Estimates for ideal, clean interfaces

With surrogate r2SCAN+rVV10, we obtain for tetragonal TiAl(001) grown on hexagonal TaSi2(10-10) a work of separation of 4.37 J/m².

Calculations on α2-Ti3Al(10-10) grown on cubic NaCl(100) with surrogate r2SCAN+rVV10 (remark: this method failed a lab check: work of separation) yield a work of separation of 0.46 J/m².

With surrogate r2SCAN+rVV10, we obtain for hexagonal Ti(10-11) grown on monoclinic TaAs2(10-1) a work of separation of 4 J/m².

Calculations on rhombohedral AgInO2(01-12) grown on orthorhombic BaH2(001) with surrogate r2SCAN+rVV10 yield a work of separation of 1.21 J/m².

With surrogate r2SCAN+rVV10, we obtain for orthorhombic GeAsSe(001) grown on tetragonal Ba2OTe(001) a work of separation of 0.37 J/m².

Calculations on hexagonal TaB2(0001) grown on corundum-type Mg4Nb2O9(0001) with surrogate r2SCAN+rVV10 (remark: this method failed a lab check: work of separation) yield a work of separation of 2.94 J/m².

With surrogate r2SCAN+rVV10, we obtain for Fm-3m YP(100) on P63/mmc Ru2B3(10-12) a work of separation of 2.24 J/m².

With surrogate r2SCAN+rVV10, we obtain for MoSi2-type TaNi2(001) grown on cubic CsHgF3(100) (remark: this method failed a lab check: work of separation) a work of separation of 2.7 J/m².

With surrogate r2SCAN+rVV10, we obtain for trigonal IrGe4(10-11) grown on α-Pt2Si(100) a work of separation of 2.25 J/m².

With surrogate r2SCAN+rVV10, we obtain for cubic YMg(100) grown on cubic HoTe(100) a work of separation of 1.45 J/m².

Calculations on I41/a CaMoO4(112) on R-3m TlSbTe2(0001) with surrogate r2SCAN+rVV10 yield a work of separation of 0.28 J/m².

With surrogate r2SCAN+rVV10, we obtain for hexagonal MoC(10-10) grown on hexagonal TaSi2(10-11) a work of separation of 4.2 J/m².

With surrogate r2SCAN+rVV10, we obtain for I4/mmm MoSi2(001) on I4/mmm Y2BiO2(103) a work of separation of 1.63 J/m².

Calculations on hexagonal HfB2(10-11) grown on tetragonal Ga2AsP(112) [zincblende (110)] with surrogate r2SCAN+rVV10 (remark: this method failed a lab check: work of separation) yield a work of separation of 1.81 J/m².

With surrogate r2SCAN+rVV10, we obtain for rhombohedral AgScO2(11-20) grown on orthorhombic BaCO3(100) a work of separation of 0.88 J/m².

With surrogate r2SCAN+rVV10, we obtain for hexagonal Li3P(10-10) grown on trigonal Li2CeP2(10-11) a work of separation of 0.88 J/m².